Estimates, from a fitted model

For each compound: ML-estimated linear expansion coefficient [10⁻⁶/K]; ML-estimated bulk modulus [gigapascals]; ML-estimated formation energy [eV per atom]; ML-estimated shear modulus [GPa]; ML-estimated atomic volume [Å³]
tetragonal NaScTe4O10 (P42/nbc): 18 36 -1.71 23 16.05
CFNdO3: 15 100 -2.96 45 12.04
Nd2B5: 7.5 140 -0.57 90 13.17
Co2TeS6: 11 72 -0.35 51 17.40
Ti3Si0.2Sn0.8C2: 9 170 -0.86 120 13.01
Sr9Sn3N2: 17 39 -0.74 26 31.0
Nd3AuS6: 12 79 -1.83 34 22.5
Be2TaN3: 6.4 210 -1.20 130 8.99
FeLiSiO4: 9 120 -2.50 61 10.33
Al2TeS: 13 41 -0.78 23 23.7
ReCoNiCr: 10 250 0.00 130 12.00
Mg6V4Ag3H3O19: 10 90 -2.20 38 11.36
CsZn2S4Co: 14 40 -1.00 19 24.0
KGa5Se8: 13 32 -0.88 18 25.9
MnIr2: 9 240 -0.21 150 13.89
Y(LaO2)3: 10 120 -3.78 49 17.22